Machine-learning estimates for known or invented materials (not calculations):

According to ML-r2SCAN shifted to the HSE06 gap, cubic ORb<sub>2</sub> (Fm-3m, cubic) has an Abbe's number of 14.2.
According to ML-r²SCAN, monoclinic Ge<sub>2</sub>NiTiY (C2/m, monoclinic) has a CIE 1976 lightness of 74.6.
According to ML-r²SCAN, Zn3PdSn3Ge2 (P-62m) has a ⟨ε<sub>2</sub>^inter⟩ (800–2500 nm) of 78.5.
At the ML-r²SCAN level, tetragonal As<sub>3</sub>La<sub>2</sub>Pt<sub>4</sub>Zn (P-4m2, tetragonal) shows a Drude plasma energy (maximum over directions) of 4.12 eV.
At the ML-r²SCAN level, trigonal La<sub>2</sub>NdS<sub>3</sub> (P-3m1, trigonal) shows a characteristic Debye temperature Θ of 309 K.
According to ML-r2SCAN and HSE06, tetragonal Ce<sub>2</sub>F<sub>10</sub>Rb<sub>2</sub>SnTc (I4<sub>1</sub>/a, tetragonal) has a vibrational frequency with the highest IR intensity of 280 1/cm.
At the ML-B3LYP level, trigonal AgKO<sub>2</sub> (P-3c1, trigonal) shows a net spin moment of 0.000 μ_B/atom.
According to ML-r²SCAN, triclinic Nb<sub>3</sub>PdTi<sub>2</sub> (P-1, triclinic) has a Debye velocity of 2.68 km s⁻¹.